Properties predicted by machine learning for real and hypothetical materials:

At the ML-r2SCAN meta-GGA level, melilite-type Ge2O7Sr2Zn shows a mean acoustic wave velocity of 3.2 km/s.
According to ML-r2SCAN+U, NaMn2O5 in P-3m1 has a mean acoustic wave velocity of 3.5 km/s.
According to ML-r2SCAN meta-GGA, GaIn3LaPt4Sc in I-4m2 has a mean acoustic wave velocity of 1.9 km/s.
At the ML-r2SCAN meta-GGA level, Fe3Pt12Ru in P4/mmm shows a mean acoustic wave velocity of 2.6 km/s.
According to ML-r2SCAN+rVV10, Au6K4S5 in P31m has a mean acoustic wave velocity of 1.3 km/s.
At the ML-r2SCAN meta-GGA level, Fe2Pt4Si in P4/mmm shows a mean acoustic wave velocity of 2.6 km/s.
At the ML-r2SCAN meta-GGA level, MgZnAs4 in F222 shows a mean acoustic wave velocity of 2.7 km/s.
According to ML-r2SCAN meta-GGA, BeCd3Se4 in P-43m has a mean acoustic wave velocity of 2.2 km/s.
At the ML-r2SCAN+U level, BaCrO8V2 in P-3m1 shows a mean acoustic wave velocity of 3.2 km/s.
According to ML-r2SCAN meta-GGA, CuSnY in P-6m2 has a mean acoustic wave velocity of 3.0 km/s.
At the ML-r2SCAN+rVV10 level, PbS2 in R-3m shows a mean acoustic wave velocity of 1.8 km/s.
At the ML-r2SCAN meta-GGA level, GeTe2 in Pa-3 shows a mean acoustic wave velocity of 1.5 km/s.
According to ML-r2SCAN+rVV10, F6SSeTc2 in P21/m has a mean acoustic wave velocity of 2.1 km/s.
At the ML-r2SCAN meta-GGA level, Np12Ti2Cu3Se18 in Fm-3m shows a mean acoustic wave velocity of 2.2 km/s.
At the ML-r2SCAN meta-GGA level, ordered YSn0.5Si0.5 in P21/m shows a mean acoustic wave velocity of 3.4 km/s.
At the ML-r2SCAN+rVV10 level, Ba3La2Sb4 in C2221 shows a mean acoustic wave velocity of 2.2 km/s.
At the ML-r2SCAN meta-GGA level, O6TiWZn in P-31c shows a mean acoustic wave velocity of 3.4 km/s.
At the ML-r2SCAN meta-GGA level, Au4Ba3 in Immm shows a mean acoustic wave velocity of 1.5 km/s.
According to ML-r2SCAN+U, Ca2Fe2Ge5HO15 in P-1 has a mean acoustic wave velocity of 3.6 km/s.
According to ML-r2SCAN+rVV10, Au6Bi3Ca3Cd2Cu3In2 in P4/mmm has a mean acoustic wave velocity of 1.6 km/s.
According to ML-r2SCAN meta-GGA, CdGeMg2P18 in Pnma has a mean acoustic wave velocity of 3.2 km/s.
At the ML-r2SCAN meta-GGA level, Ag3CuPt4RuZn3 in Cmmm shows a mean acoustic wave velocity of 2.2 km/s.
According to ML-r2SCAN meta-GGA, Co2Mg2Zn3 in C2/m has a mean acoustic wave velocity of 2.9 km/s.
According to ML-r2SCAN meta-GGA, Pd3Sc in P63/mmc has a mean acoustic wave velocity of 2.7 km/s.